Predictions of a model fitted to DFT for real and hypothetical materials (not first-principles results)

ScPtSb (F-43m), Sb vacancy; ML-hybrid DFT (HSE06) (remark: further charges may be stable); transition level above valence band (0/-1): 0.3 eV
Ba0.5Ca0.5HfO3/Sr0.5Ca0.5Zr0.5Hf0.5O3 on SrTiO3(001); an ML model of a dielectric-dependent hybrid + SOC (remark: this method failed a lab check); electron barrier from the first layer into the second: 0.2 eV
Ca2AgRuO6 (R3); ML-hybrid DFT (HSE06); electronic permittivity: 13
VBSbTeAsO11 (P-1); ML-r2SCAN+rVV10; hole mass: 6 m_e
amorphous As-Te (47 at.% Te, balance As); ML-r2SCAN+rVV10 (remark: a learned potential made the glass); Young's modulus: 20 GPa
PbSO4 (I41/a); ML-G0W0 with spin-orbit coupling; estimated band gap: 6.0 eV
ordered LuI0.5Br2.5 (R3m); ML-hybrid DFT (HSE06); estimated band gap: 4.6 eV
amorphous tellurium aluminum oxide (Te0.6Al0.4O1.8); ML-r2SCAN+rVV10 (remark: a learned potential made the glass); formation energy: -1.8 eV/atom
CoAlSe (Pca21), O on Se's site, in the growth that favours it most; ML-r2SCAN with HSE06 band edges (remark: further charges may be stable); formation energy with Fermi level in mid gap: 3.0 eV
(121)-oriented intermetallic Hf2Nb9Tc surface (Pmm2); ML-DFT-PBEsol; work function: 4.5 eV
MgWO4(110) (P2/c)/CuAlTe2(110) (I-42d) junction; ML-r2SCAN+rVV10 with HSE06 band edges; valence offset (film less substrate): -4.0 eV
Co3Sc on amorphous HfO2; ML-DFT (r2SCAN) (remark: a learned potential made the glass; this method failed a lab check); effective work function: 3.7 eV
Sr2BN2Br (Pnma), neutral point defect V_Br, bromine-rich environment; ML-DFT (r2SCAN); formation energy: 4.6 eV
amorphous SiO2/HfO2 with an oxide layer of 75% V and 25% Dy; ML-DFT (r2SCAN) (remark: a learned potential made the glass; this method failed a lab check; the HfO2 is largely crystalline); threshold shift: -0.21 V
bcc Cr, single tin impurity atom; ML-DFT (r2SCAN); heat of solution from its element: 1.1 eV
Ra3Ca2Cd4Te15 (radium calcium cadmium telluride) (P-4), neutral point defect V_Te, tellurium-rich environment; ML-r2SCAN+rVV10; formation energy: 0.4 eV
NaSi2GeB3 (Pnnm); ML-DFT-PBEsol; estimated band gap: 1.0 eV
Ba2ScNbO6 (C2/m); ML-DFT (r2SCAN); static dielectric constant: 47
NbSe2(0001) (P63/mmc) on top of SnNb2O6(100) (C2/c); ML-r2SCAN+rVV10 (remark: this method failed a lab check); work of separation: 0.3 J/m²
Gd2HfTi2S3O6 (P21); ML-DFT (r2SCAN); hole mass: 1.2 m_e
PrSmO3 (praseodymium samarium oxide) (P-3m1); ML-r2SCAN, with HSE06's ε∞; static dielectric constant: 21
V3MoN6 (vanadium molybdenum nitride) (I4/mmm); ML-hybrid DFT (HSE06); estimated band gap: 0.0 eV
amorphous Bi54Nb25Ge13Sr8 oxide; ML-r2SCAN+rVV10 (remark: a learned potential made the glass); Young's modulus: 54 GPa
Sr2SiO4 (Cmce); ML-r2SCAN+U+rVV10; formation energy: -3.3 eV per atom